Machine-learning estimates, not calculations

[estimated r²SCAN+rVV10] cubic YPd3 (110)/tetragonal ZnGa2Te4 (100) (remark: this method failed a lab check: work of separation): ideal work of separation (W_sep) = 1.8 J/m²
[estimated r²SCAN+rVV10] cubic TiN (100)/cubic MgAl2O4 (100) (remark: this method failed a lab check: work of separation): ideal work of separation (W_sep) = 1.89 J/m²
[estimated r²SCAN+rVV10] trigonal Sc2C (01-11)/tetragonal Ga2Te5 (101) (remark: this method failed a lab check: work of separation): ideal work of separation (W_sep) = 1.9 J/m²
[estimated r²SCAN+rVV10] cubic SrTl (111)/body-centered cubic Na (110): ideal work of separation (W_sep) = 0.85 J/m²
[estimated r²SCAN+rVV10] monoclinic ZrO2 (110)/zircon-type HfSiO4 (110): ideal work of separation (W_sep) = 1.31 J/m²
[estimated r²SCAN+rVV10] Be (0001)/GeO2 (100) (rutile structure) (remark: this method failed a lab check: a work of adhesion's change between two substrates): separation work = 1.01 J/m²
[estimated r²SCAN+rVV10] cubic FeCo (110)/orthorhombic PtGe2 (010): ideal work of separation (W_sep) = 2.89 J/m²
[estimated r²SCAN+rVV10] trigonal CaZn2As2 (10-11)/orthorhombic YCuS2 (100): ideal work of separation (W_sep) = 0.56 J/m²
[estimated r²SCAN+rVV10] cubic Ca (110)/orthorhombic CaZrO3 (001) (remark: this method failed a lab check: work of separation): ideal work of separation (W_sep) = 1.08 J/m²
[estimated r²SCAN+rVV10] hexagonal Ta2AlC (0001)/monoclinic InTaO4 (110) (remark: this method failed a lab check: work of separation): ideal work of separation (W_sep) = 2.57 J/m²
[estimated r²SCAN+rVV10] tetragonal BaNb7O9 (001)/NaCl-type TbAs (100): ideal work of separation (W_sep) = 1.7 J/m²
[estimated r²SCAN+rVV10] tetragonal AgYTe2 (001)/monoclinic TaON (100): ideal work of separation (W_sep) = 1.09 J/m²
[estimated r²SCAN+rVV10] trigonal ThCu2P2 (0001)/cubic PbF2 (111): ideal work of separation (W_sep) = 0.82 J/m²
[estimated r²SCAN+rVV10] Cu3Au-type VIr3 (110)/orthorhombic Pd3S (110): ideal work of separation (W_sep) = 4.25 J/m²
[estimated r²SCAN+rVV10] cubic BaMoO3 (100)/cubic Mo3Si (110): ideal work of separation (W_sep) = 3.51 J/m²
[estimated r²SCAN+rVV10] CuZn (110)/OsO2 (110) (rutile type) (remark: this method has passed no lab check, and failed one on pairs that react): separation work = 1.95 J/m²
[estimated r²SCAN+rVV10] C2/m AlNbO4(110) on F-43m ZnS(110): ideal work of separation (W_sep) = 0.67 J/m²
[estimated r²SCAN+rVV10] orthorhombic RuB2 (100)/cubic PbS (111) (remark: this method failed a lab check: work of separation): ideal work of separation (W_sep) = 1.07 J/m²
[estimated r²SCAN+rVV10] orthorhombic Pt3Ge2 (001)/hexagonal Co (10-10): ideal work of separation (W_sep) = 2.78 J/m²
[estimated r²SCAN+rVV10] Pt (001)/YSi (111) (CrB type) (remark: this method has passed no lab check, and failed one on pairs that react): separation work = 4.39 J/m²
[estimated r²SCAN+rVV10] rhombohedral MnTiO3 (0001)/rhombohedral B (10-11): ideal work of separation (W_sep) = 2.85 J/m²
[estimated r²SCAN+rVV10] Pm-3m ScPt3(110) on P-6m2 NbN(10-10): ideal work of separation (W_sep) = 2.82 J/m²
[estimated r²SCAN+rVV10] cubic SrPd2 (110)/trigonal SiO2 (01-11) (remark: this method failed a lab check: work of separation): ideal work of separation (W_sep) = 1.77 J/m²
[estimated r²SCAN+rVV10] cubic Sc3InN (110)/cuprite Cu2O (110) (remark: this method failed a lab check: work of separation): ideal work of separation (W_sep) = 3.93 J/m²
[estimated r²SCAN+rVV10] orthorhombic V2B3 (010)/orthorhombic Cr3C2 (001): ideal work of separation (W_sep) = 4.86 J/m²
[estimated r²SCAN+rVV10] α-Ti3AlC2 (0001)/TiAl3-type NbGa3 (112): ideal work of separation (W_sep) = 3.89 J/m²
[estimated r²SCAN+rVV10] cubic CoSi2 (110)/tetragonal Hf2Ge (112): ideal work of separation (W_sep) = 3.81 J/m²
[estimated r²SCAN+rVV10] hexagonal BeO (10-10)/cubic antiperovskite Na3OCl (110): ideal work of separation (W_sep) = 0.8 J/m²
[estimated r²SCAN+rVV10] Pm-3m Ca3BiN(110) on P43212 ZnP2(001): ideal work of separation (W_sep) = 1.11 J/m²
[estimated r²SCAN+rVV10] P-6m2 LiPd(10-10) on I4/mmm Pt2Si(112): ideal work of separation (W_sep) = 3.58 J/m²
[estimated r²SCAN+rVV10] body-centered cubic Nb (110)/NaCl-type InTe (110): ideal work of separation (W_sep) = 2.29 J/m²
[estimated r²SCAN+rVV10] Sb(0001) on Mo2C(110) (ζ-Fe2N structure) (remark: this method has passed no lab check, and failed one on pairs that react): separation work = 2.25 J/m²